Formula & Space group & Functional & Remark & Result \\
\hline
Pnnm OsP2(010) on I41/amd Mg2NF(001) & - & ML-r²SCAN+rVV10 with HSE06 band edges & - & valence offset (film less substrate) 0.62 eV \\
Al$_3$Pt/a-HfSiO$_4$ & - & ML-DFT (r2SCAN) & a learned potential made the glass; this method failed a lab check & effective work function 3.95 eV \\
W with Pt in solid solution (600 K) & - & ML-DFT (r2SCAN) & - & free energy of segregation to grain boundaries -1.75 eV \\
In$_{0.0625}$Ga$_{0.9375}$As–Hg$_{0.6875}$Mg$_{0.3125}$S heterointerface on ZnS$_{0.8125}$Te$_{0.1875}$(001) & - & ML-HSE06 with spin–orbit coupling & this method failed a lab check & hole barrier from the first layer into the second 0.99 eV \\
YScO$_3$–BaHf$_{0.75}$Ti$_{0.25}$O$_3$ heterointerface on Ba$_{0.5}$Ca$_{0.5}$HfO$_3$(001) & - & an ML model of a dielectric-dependent hybrid with spin–orbit coupling & this method failed a lab check & electron barrier from the first layer into the second -2.02 eV \\
Nd$_2$Mo$_4$O$_{15}$ & P$\bar{1}$ & ML-hybrid DFT (HSE06) & 4f levels left out & estimated band gap 4.47 eV \\
a-Ta$_{22.9}$Nb$_{3.8}$Al$_{2.6}$O$_{70.7}$ & - & ML-r²SCAN with HSE06's shift & a learned potential made the glass; this method failed a lab check & estimated Tauc gap 4.53 eV \\
CaSc$_2$Al$_2$Hg$_3$Se$_8$S$_2$ & P2/m & ML-DFT (r2SCAN) & - & shear modulus 19.1 GPa \\